Machine-learning estimates (not simulated directly)

## C6H4CsNO3 [P21/c], F-on-O substitution (F_{O})
ML-HSE06 results
remark: further charges may be stable
E(0/+) - E_VBM: 1.83 eV

## tetragonal Ba2 F1 In1 O3 [No. 129], substitutional Dy on the In site
ML-r2SCAN with HSE06 band edges results
remark: further charges may be stable; 4f levels left out
E(0/+) - E_VBM: 0.21 eV

## ordered MgSe0.75S0.25 [Pmn21], F-on-S substitution (F_{S})
ML-DD-RSH-CAM results
remark: further charges may be stable
E(0/+) - E_VBM: 3.64 eV

## WO(V2O7) [C2/m], interstitial O
ML-r2SCAN+rVV10 with HSE06 band edges results
remark: further charges may be stable
E(0/+) - E_VBM: 1.62 eV

## BaYCuTe3 [Cmcm], La-on-Ba substitution (La_{Ba})
ML-r2SCAN+rVV10 with HSE06 band edges results
remark: further charges may be stable
E(0/+) - E_VBM: 1.11 eV

## Rb2ZnO2 [Pbcn], vacancy on the Zn sublattice (V_{Zn})
ML-r2SCAN with HSE06 band edges results
remark: further charges may be stable
E(0/+) - E_VBM: 0.81 eV

## MgSiAs2 (magnesium silicon arsenide) [I-42d], Li-on-Mg substitution (Li_{Mg})
ML-r2SCAN with HSE06 band edges results
remark: further charges may be stable
E(0/+) - E_VBM: 0.01 eV

## Er7C2NI12 [P-1], C self-interstitial (C_{i})
ML-HSE06 results
remark: further charges may be stable; 4f levels left out
E(0/+) - E_VBM: 0.92 eV

## calcite-type barium carbonate, La-on-Ba substitution (La_{Ba})
ML-HSE06 results
remark: further charges may be stable
E(0/+) - E_VBM: 5.16 eV

## Ba3P6O6N8 [P-3], F on O's site
ML-r2SCAN with HSE06 band edges results
remark: further charges may be stable
E(0/+) - E_VBM: 3.13 eV

## Cs2MnAl(CN)6 [Fm-3m], Al on N's site
ML-HSE06 results
remark: further charges may be stable
E(0/+) - E_VBM: 1.82 eV

## MgBe2S3 [Cmc21], Be on S's site
ML-DD-RSH-CAM results
remark: further charges may be stable
E(0/+) - E_VBM: 3.47 eV

## Li8PbO6 [R-3], Cl on O's site
ML-HSE06 results
remark: further charges may be stable
E(0/+) - E_VBM: 3.44 eV

## Cd3Te2Se [Cc], antisite Te on the Cd sublattice (Te_{Cd})
ML-r2SCAN+rVV10 with HSE06 band edges results
remark: further charges may be stable
E(0/+) - E_VBM: 0.56 eV

## YSeF [P21/m], Zr on Y's site
ML-HSE06 results
remark: further charges may be stable
E(0/+) - E_VBM: 2.16 eV

## RuMo2Se4 [P-1], Br-on-Se substitution (Br_{Se})
ML-DD-RSH-CAM results
remark: further charges may be stable
E(0/+) - E_VBM: 0.83 eV

## orthorhombic perovskite ScYO3, Fe-on-Sc substitution (Fe_{Sc})
ML-r2SCAN with HSE06 band edges results
remark: further charges may be stable
E(0/+) - E_VBM: 1.40 eV

## Sr2GeO4 (strontium orthogermanate) [P21/c], vanadium-on-Ge substitution
ML-r2SCAN with HSE06 band edges results
remark: further charges may be stable
E(0/+) - E_VBM: 3.93 eV

## Li3NbAlPO8 [P21], C-on-Nb substitution (C_{Nb})
ML-DD-RSH-CAM results
remark: further charges may be stable
E(0/+) - E_VBM: 2.52 eV

## Na4GeO4 (sodium orthogermanate) [Cmcm], N-on-O substitution (N_{O})
ML-r2SCAN with HSE06 band edges results
remark: further charges may be stable
E(0/+) - E_VBM: 1.18 eV

## Pb2HfTiO6 [I4mm], Hf self-interstitial (Hf_{i})
ML-DD-RSH-CAM results
remark: further charges may be stable
E(0/+) - E_VBM: 3.67 eV

## AgAuO2 [P21/c], Al-on-Ag substitution (Al_{Ag})
ML-r2SCAN with HSE06 band edges results
remark: further charges may be stable
E(0/+) - E_VBM: 1.40 eV

## SrY2S4 [Cmcm], Ir-on-Y substitution (Ir_{Y})
ML-HSE06 results
remark: further charges may be stable
E(0/+) - E_VBM: 0.63 eV

## MgTi2O5 (magnesium dititanate) [Cmcm], Al-on-Ti substitution (Al_{Ti})
ML-DD-RSH-CAM results
remark: further charges may be stable
E(0/+) - E_VBM: 1.87 eV

## LaAl2As3 [Cmc21], vacancy on the As sublattice (V_{As})
ML-DD-RSH-CAM results
remark: further charges may be stable
E(0/+) - E_VBM: 1.03 eV

## Rb3TaO4 [Pnma], vacancy on the O sublattice (V_{O})
ML-r2SCAN with HSE06 band edges results
remark: further charges may be stable
E(0/+) - E_VBM: 3.00 eV

## H4PdC5 [Pnnm], interstitial Pd
ML-HSE06 results
remark: further charges may be stable
E(0/+) - E_VBM: 1.21 eV

## CuInZrSe3 [Cmcm], Co on Zr's site
ML-r2SCAN with HSE06 band edges results
remark: further charges may be stable
E(0/+) - E_VBM: 0.01 eV

## CrTeAt [I41md], H interstitial defect (H_{i})
ML-DD-RSH-CAM results
remark: further charges may be stable
E(0/+) - E_VBM: 0.47 eV

## K2AgSb [Cmcm], Se on Sb's site
ML-DD-RSH-CAM results
remark: further charges may be stable
E(0/+) - E_VBM: 1.98 eV

## RuAs4 [P21/c], Fe-on-As substitution (Fe_{As})
ML-HSE06 results
remark: further charges may be stable
E(0/+) - E_VBM: 0.10 eV

## Tl3BTe3 [P21/m], Tl self-interstitial (Tl_{i})
ML-r2SCAN+rVV10 with HSE06 band edges results
remark: further charges may be stable
E(0/+) - E_VBM: 0.84 eV